- CsRb5Te3 (space group Pnma): ML-DFT (r2SCAN) bulk modulus K 11.9 GPa
- Mo(111)–monolayer PtS2 interface: ML-r2SCAN+rVV10 rigid work of separation 4.37 J/m^2
- NiCo2B (110) surface (space group Pnma): ML-RPBE E_ads of CO (RPBE) -1.61 eV
- interface between La5Si3 and ZnO(10-10): ML-r2SCAN with HSE06 band edges (remark: this method failed a lab check) n-type barrier height -0.30 eV
- ZnSe/In0.625Ga0.375As on Ge(110): ML-HSE06 + spin-orbit coupling (remark: this method failed a lab check) hole barrier from ZnSe into In0.625Ga0.375As -1.22 eV
- Sc4AlC2Cl (space group P-6m2): ML-DFT (r2SCAN) elastic shear modulus 64 GPa
- Zr2Ca (space group P4/mbm): ML-DFT (r2SCAN) Drude plasma energy ħΩ_p 2.70 eV
- β-YGaO3/β-Al1.25Ga0.75O3 on β-Al1.25Ga0.75O3(010): an ML model of a dielectric-dependent hybrid + spin-orbit coupling (remark: this method failed a lab check) hole barrier from β-YGaO3 into β-Al1.25Ga0.75O3 0.18 eV
- ScZrSe (space group Cmcm), (112) surface: ML-RPBE E_ads(C) from RPBE 0.72 eV
- Zr (space group Im-3m), dilute Mn impurity: ML-DFT (r2SCAN) ΔH_sol (elemental solute reference) 0.24 eV
- monolayer GaS on TiSe2: ML-r2SCAN+rVV10 with HSE06 band edges (remark: this method failed a lab check) n-type barrier height 1.86 eV
- V3FeSn4 (010) surface (space group Cmcm): ML-r2SCAN+rVV10 vacuum work function 4.49 eV
- Al0.75In0.25As/Ge0.03125Si0.96875, (001) orientation, at the in-plane lattice constant of Si0.75Ge0.25: ML-HSE06 + spin-orbit coupling (remark: this method failed a lab check) hole barrier from In0.25Al0.75As into Si0.96875Ge0.03125 0.08 eV
- ZrC(100)–monolayer GaTe interface: ML-r2SCAN+rVV10 rigid work of separation 0.44 J/m^2
- rhombohedral RbLuSe2(11-20) on cubic MgSc2S4(110): ML-r2SCAN+rVV10 with HSE06 band edges hole barrier from RbLuSe2 into MgSc2S4 1.20 eV
- Y2TaNiGe4W (0001) surface (space group P-6): ML-DFT (r2SCAN) E_surf 1.66 J/m^2
- SrSc4Pt5 (space group P4/mmm), neutral Pt-site vacancy, Pt-rich chemical potentials: ML-DFT (r2SCAN) E_f 1.93 eV
- Zr3SiO8 (space group I-42m), antisite Zr on the Si sublattice, optimal growth conditions for forming the defect: ML-r2SCAN with HSE06 band edges (remark: further charges may be stable) formation energy with the Fermi level at midgap 0.59 eV
- Ba2Cd3SnO6 (space group Pnna), carriers: holes: ML-HSE06 with spin-orbit coupling where it matters, averaged at 300 K, over all directions avg. mh* at the HSE06 level 1.15 m₀
- 4H-SiC/amorphous Ti0.6Sr0.4O0.97N0.42 interface: ML-r2SCAN with hybrid band edges (remark: a learned potential made the glass; this method failed a lab check) conduction-edge offset (barrier for electrons) -0.15 eV
- CaTiSO6 (space group P-31c): ML-DFT (r2SCAN) hole effective mass 5.6 m₀
- non-crystalline Ta0.72Hf0.14Si0.14Ox: ML-r2SCAN with HSE06's shift (remark: a learned potential made the glass; this method failed a lab check) predicted Tauc bandgap Eg 4.81 eV
- largely disordered CuSr/amorphous HfO2 interface, with 7 O/nm² at the interface: ML-DFT (r2SCAN) (remark: a learned potential made the glass; this method failed a lab check) WF_eff 3.52 eV
- amorphous La37Al35Si28 oxide: ML-hybrid DFT (HSE06) (remark: a learned potential made the glass) predicted gap with tail states 5.53 eV
- PdSi(111)/Re(0001) interface: ML-r2SCAN+rVV10 (remark: this method failed a lab check) work of separation 3.83 J/m^2
- Nb9O14 (space group P4mm): ML-DFT (r2SCAN) elastic shear modulus 96 GPa
- P63/mmc NbSe2(0001) on I-42d CuAlS2(101): ML-r2SCAN+rVV10 (remark: this method failed a lab check) work of separation 0.38 J/m^2
- P63mc ZnO(11-20) on Pmc21 AlInN2(010) [wurtzite (10-10)]: ML-r2SCAN+rVV10 (remark: this method failed a lab check) work of separation 1.90 J/m^2
- non-crystalline Si-Sr-Hf-O-N (cation ratio Si:Sr:Hf = 79:11:10, N/(N+O) = 0.25): ML-r2SCAN+rVV10 (remark: a learned potential made the glass) volumetric mass density 3.44 g/cm^3
- IrO2(100)/Bi(0001) interface: ML-r2SCAN+rVV10 (remark: this method failed a lab check) work of separation 1.43 J/m^2
- MgSe/Al0.5625In0.4375As, (001) orientation, at the in-plane lattice constant of In0.6875Al0.3125P: ML-HSE06 + spin-orbit coupling (remark: this method failed a lab check) electron barrier from MgSe into In0.4375Al0.5625As -0.23 eV
- rhombohedral Sr3V2O8(01-12) on orthorhombic Ba3P4(100): ML-r2SCAN+rVV10 with HSE06 band edges hole barrier from Sr3V2O8 into Ba3P4 -3.78 eV